Calculated results with some random noise added

C on O's site next to Sr on Hf's site in polar orthorhombic HfO2 was studied in approximate HSE06, where its transition level for -3/-4 relative to the VBM equals 3.83 eV.